Task: estimate the ML-r²SCAN+U result for Cu2Ni3O5 (copper nickel oxide) [F-43m].
Answer: bulk modulus B 188 GPa

Task: estimate the ML-r²SCAN+rVV10 result for ordered LaSb2As1.5P1.5 [P-1].
Answer: bulk modulus B 49 GPa

Q: What does ML-r²SCAN give for Li3B2SbSe2S4 [Pna21]?
A: The bulk modulus B is 31 GPa.

Task: estimate the ML-r²SCAN result for Pd2CuB2 (palladium copper boride) [I4/mmm].
Answer: bulk modulus B 205 GPa

Task: estimate the ML-r²SCAN result for Fe6BeGe2 (iron beryllium germanide) [P-62m].
Answer: bulk modulus B 153 GPa

Q: What does ML-r²SCAN give for MgRu2RhSc2 [P4mm]?
A: The bulk modulus B is 130 GPa.

Q: What does ML-r²SCAN+rVV10 give for Fe2U3O8(CO3)2(OH)2·4H2O [P-1]?
A: The bulk modulus B is 55 GPa.

Q: What does ML-r²SCAN give for the V-Cr-Ni compound V2CrNi9 [P4/mmm]?
A: The bulk modulus B is 219 GPa.

Q: What does ML-r²SCAN give for Zr3VC2Ag2 [R-3m]?
A: The bulk modulus B is 136 GPa.

Task: estimate the ML-r²SCAN+U result for ZrCr3Ni2RhO11 [C2/c].
Answer: bulk modulus B 206 GPa

Task: estimate the ML-r²SCAN+rVV10 result for BaGa2GeSe6 [P1].
Answer: bulk modulus B 32 GPa

Task: estimate the ML-r²SCAN result for BaTeO3 [P21/c].
Answer: bulk modulus B 37 GPa

Task: estimate the ML-r²SCAN result for Ca2Sr(PO4)2 [R-3m].
Answer: bulk modulus B 106 GPa

Task: estimate the ML-r²SCAN result for the Y-Zn-Co compound YZnCo [Imma].
Answer: bulk modulus B 86 GPa

Task: estimate the ML-r²SCAN result for Cu2Pb2TePo3 [C2].
Answer: bulk modulus B 38 GPa

Q: What does ML-r²SCAN give for Y4Al2S (yttrium aluminum sulfide) [C2/m]?
A: The bulk modulus B is 63 GPa.

Q: What does ML-PBEsol give for BiAuSe2 (bismuth gold selenide) [R3m]?
A: The bulk modulus B is 45 GPa.

Task: estimate the ML-r²SCAN result for YIn3AsPd3Au5 [R3m].
Answer: bulk modulus B 112 GPa

Q: What does ML-r²SCAN+rVV10 give for Pt5Bi8I3 [C2/m]?
A: The bulk modulus B is 37 GPa.

Q: What does ML-r²SCAN give for SiO(SO3) [P21/c]?
A: The bulk modulus B is 22 GPa.

Q: What does ML-r²SCAN+rVV10 give for BaAg2GeSeS3 [Cm]?
A: The bulk modulus B is 48 GPa.

Q: What does ML-r²SCAN give for CaRh2GeAs [I4mm]?
A: The bulk modulus B is 109 GPa.

Task: estimate the ML-r²SCAN+rVV10 result for Ta10TcPd3N10O56 [P21].
Answer: bulk modulus B 46 GPa

Q: What does ML-r²SCAN give for CsNaReH9 (cesium sodium rhenium hydride) [Pnma]?
A: The bulk modulus B is 17 GPa.